Within ML-DFT-r2SCAN, LiMgAs (Immm) (temperature: 300) is found to have a mean lattice thermal conductivity with one isotope of each element at 300 K by the Boltzmann equation in r2SCAN of 6 W/(m K).
Ca2Zn7Cl18 (P-1) was studied in ML-DFT-r2SCAN, where its mean lattice thermal conductivity with one isotope of each element at 300 K by the Boltzmann equation in r2SCAN equals 0.5 W/(m K).
CaMoO4 (C2/c) (at 300 K) was studied in ML-r2SCAN+U, where its isotopically pure lattice thermal conductivity equals 3 W/(m K).
CaIn2Ge2As2 (R-3m) (temperature: 300) was studied in ML-r2SCAN+rVV10, where its mean lattice thermal conductivity with one isotope of each element at 300 K by the Boltzmann equation in r2SCAN equals 8 W/(m K).
Be1 Mg2 Te3 (Imm2) (temperature: 300) was studied in ML-DFT-r2SCAN, where its mean lattice thermal conductivity with one isotope of each element at 300 K by the Boltzmann equation in r2SCAN equals 15 W/(m K).
Ag2Al2SiS6 (Cc) (at 300 K) was studied in ML-DFT-r2SCAN, where its isotopically pure lattice thermal conductivity equals 0.9 W/(m K).
Cd1 S1 Se3 Sn1 Tl2 (Cm) was studied in ML-r2SCAN+rVV10, where its mean lattice thermal conductivity with one isotope of each element at 300 K by the Boltzmann equation in r2SCAN equals 0.4 W/(m K).
Within ML-r2SCAN+rVV10, Ba2 Ca1 Sb2 (Ibam) (temp. 300 K) is found to have an isotopically pure lattice thermal conductivity of 1.2 W/(m K).
As1 Ir1 Ne1 Sb1 (P21/c) was studied in ML-DFT-r2SCAN, where its mean lattice thermal conductivity with one isotope of each element at 300 K by the Boltzmann equation in r2SCAN equals 10 W/(m K).
Within ML-DFT-r2SCAN, F7 In1 Pb1 (P21) (temp. 300 K) is found to have an isotopically pure lattice thermal conductivity of 1.6 W/(m K).
Within ML-r2SCAN+rVV10, Ca10 Mn1 Sr2 Te13 (P-1) (temp. 300 K) is found to have an isotopically pure lattice thermal conductivity of 4 W/(m K).
Within ML-r2SCAN+U, Fe7P16PbO48 (Fmmm) (at 300 K) is found to have an isotopically pure lattice thermal conductivity of 1.6 W/(m K).
K1 O3 Rb1 Sn2 (P213) (temp. 300 K) was studied in ML-DFT-r2SCAN, where its isotopically pure lattice thermal conductivity equals 1.0 W/(m K).
Within ML-DFT-r2SCAN, C1 Si2 (P42/mnm) (temperature: 300) is found to have a mean lattice thermal conductivity with one isotope of each element at 300 K by the Boltzmann equation in r2SCAN of 144 W/(m K).
Within ML-DFT-r2SCAN, INb3O6 (P6322) (temperature: 300) is found to have a mean lattice thermal conductivity with one isotope of each element at 300 K by the Boltzmann equation in r2SCAN of 7 W/(m K).
Within ML-DFT-r2SCAN, LaTaSiN4 (P63) (temperature: 300) is found to have a mean lattice thermal conductivity with one isotope of each element at 300 K by the Boltzmann equation in r2SCAN of 2.1 W/(m K).
Ge(AsO3)Cl (P212121) (at 300 K) was studied in ML-DFT-r2SCAN, where its isotopically pure lattice thermal conductivity equals 1.2 W/(m K).
Within ML-DFT-r2SCAN, Cr1 O6 Sr1 Ti1 (P-1) (temp. 300 K) is found to have an isotopically pure lattice thermal conductivity of 2.1 W/(m K).
Na1 O2 Sc1 (R-3m) (temperature: 300) was studied in ML-DFT-r2SCAN, where its mean lattice thermal conductivity with one isotope of each element at 300 K by the Boltzmann equation in r2SCAN equals 13 W/(m K).
Within ML-r2SCAN+rVV10, Cr8 Ga3 Li1 Ni2 S18 (Imm2) (temperature: 300) is found to have a mean lattice thermal conductivity with one isotope of each element at 300 K by the Boltzmann equation in r2SCAN of 10 W/(m K).
La5Al4N9 (Pbcm) (at 300 K) was studied in ML-DFT-r2SCAN, where its isotopically pure lattice thermal conductivity equals 2.7 W/(m K).
cubic LaOF (F-43m) (temperature: 300) was studied in ML-DFT-r2SCAN, where its mean lattice thermal conductivity with one isotope of each element at 300 K by the Boltzmann equation in r2SCAN equals 11 W/(m K).
Within ML-DFT-r2SCAN, La4AsOSe6 (P1) (at 300 K) is found to have an isotopically pure lattice thermal conductivity of 0.7 W/(m K).
Lu1 O6 Rb1 Ti2 (Pmn21) was studied in ML-DFT-r2SCAN, where its mean lattice thermal conductivity with one isotope of each element at 300 K by the Boltzmann equation in r2SCAN equals 3 W/(m K).
Within ML-r2SCAN+rVV10, Bi3 Br3 O2 S1 (P4/nmm) (temp. 300 K) is found to have an isotopically pure lattice thermal conductivity of 1.8 W/(m K).
Within ML-r2SCAN+U, As4 Cd3 Fe1 Nb4 O28 (P-1) (temp. 300 K) is found to have an isotopically pure lattice thermal conductivity of 1.8 W/(m K).
Within ML-DFT-r2SCAN, AlIn3Ga2As3P3 (P1) is found to have a mean lattice thermal conductivity with one isotope of each element at 300 K by the Boltzmann equation in r2SCAN of 21 W/(m K).
Within ML-DFT-r2SCAN, CuZn3InS5 (P1) is found to have a mean lattice thermal conductivity with one isotope of each element at 300 K by the Boltzmann equation in r2SCAN of 12 W/(m K).
La2Y3Sc3Te12 (P21/m) (temperature: 300) was studied in ML-r2SCAN+rVV10, where its mean lattice thermal conductivity with one isotope of each element at 300 K by the Boltzmann equation in r2SCAN equals 1.1 W/(m K).
Within ML-DFT-r2SCAN, Ag6 Ra3 S4 Sn3 Te8 (P3121) is found to have a mean lattice thermal conductivity with one isotope of each element at 300 K by the Boltzmann equation in r2SCAN of 0.3 W/(m K).
Eu1 O7 Rb3 V1 Y1 (P-3) was studied in ML-DFT-r2SCAN, where its mean lattice thermal conductivity with one isotope of each element at 300 K by the Boltzmann equation in r2SCAN equals 2.0 W/(m K).
Within ML-r2SCAN+rVV10, Ca1 Se2 Zn1 (P-4m2) (temp. 300 K) is found to have an isotopically pure lattice thermal conductivity of 3 W/(m K).